Estimates, from a fitted model

Likewise, ScIrTaS6 possesses an ML-estimated zero-frequency dielectric constant of 9.4. Likewise, YHfTaSe6 possesses an ML-estimated zero-frequency dielectric constant of 32.6.